Estimated by a model fitted to DFT

With ML-predicted r2SCAN+rVV10, we obtain for tetragonal Ag<sub>2</sub>BaGeS<sub>4</sub>(110) covered by tetragonal Ta<sub>2</sub>Ni(211) (remark: this method failed a lab check: work of separation) a W<sub>sep</sub> of 2.44 J/m^2.
Calculations on orthorhombic ScGe(010) covered by tetragonal VNi<sub>3</sub>(112) with ML-predicted r2SCAN+rVV10 yield a W<sub>sep</sub> of 3.1 J/m^2.